Estimates for ideal, clean interfaces

crystal  functional  remark  W_sep [J m⁻²]
P63/mmc Ti2GaC(0001) on Pnnm CaBr2(110)  estimated r2SCAN+rVV10  this method failed a lab check: work of separation  0.9
Pm-3m LaZn(110)/Fm-3m Mg2Sn(111) junction  estimated r2SCAN+rVV10  this method failed a lab check: work of separation  1.3
I-43d Y2C3(110) on Fm-3m Rb2O(110)  estimated r2SCAN+rVV10  this method failed a lab check: work of separation  1.4
Pm-3m ZrRh3(111) on Fm-3m KH(100)  estimated r2SCAN+rVV10  this method failed a lab check: work of separation  1.2
Pm-3m LaMg(100)/I4/mcm CoSn2(101) junction  estimated r2SCAN+rVV10  -  2.3
P6222 NbSi2(10-10) on Fm-3m Pt(111)  estimated r2SCAN+rVV10  -  4.5
Pnma Ni2Si(101)/P-3m1 BaMg2As2(0001) junction  estimated r2SCAN+rVV10  this method failed a lab check: work of separation  1.6
Im-3m Fe(110)/Fm-3m RbI(110) junction  estimated r2SCAN+rVV10  this method failed a lab check: work of separation  0.5
I-42d MgGeAs2(110)/P4/nmm LaSF(001) junction  estimated r2SCAN+rVV10  -  0.7
Im-3m Mo(111) on Cmcm TaB(010)  estimated r2SCAN+rVV10  -  5.4
Pm-3n V3Sn(100) on P63/m Nb3S4(11-20)  estimated r2SCAN+rVV10  -  2.1
La(001) deposited on wurtzite-structured AlN(11−20)  estimated r2SCAN+rVV10  this method failed its lab check  1.9
Pmmn RuB2(110)/Fm-3m Al(100) junction  estimated r2SCAN+rVV10  -  2.8
F-43m AlP(110) on P213 ZrOS(110)  estimated r2SCAN+rVV10  -  1.6
Fm-3m Co(110)/Pm-3m ThRh3(100) junction  estimated r2SCAN+rVV10  -  4.3
Ibam Ti6Ge5(110)/Fd-3m ZrMo2(111) junction  estimated r2SCAN+rVV10  -  4.4
Pbcn W2C(101) on Fm-3m AcH2(111)  estimated r2SCAN+rVV10  -  2.6
Pm-3m ZrRh3(111) on Pm-3m ThTe(110)  estimated r2SCAN+rVV10  -  3.1
Pm-3m SmRh(100)/Pm-3n Nb3Te(110) junction  estimated r2SCAN+rVV10  -  4.5
Zr(0001) deposited on Zr-ended orthorhombic perovskite-structured SrZrO3(010)  estimated r2SCAN+rVV10  this method failed a lab check: a work of adhesion's change between two substrates  2.1
P-43m Cu3VSe4(110)/P-6m2 GaSe(0001) junction  estimated r2SCAN+rVV10  -  0.4
Fd-3m ZnCr2O4(100) on Pa-3 PtAs2(100)  estimated r2SCAN+rVV10  -  1.8
Pm-3n Nb3Pt(110)/Fd-3m ZrMo2(110) junction  estimated r2SCAN+rVV10  -  5.6
I4/mmm Gd2BiO2(101)/P63/mmc Sr(0001) junction  estimated r2SCAN+rVV10  -  1.6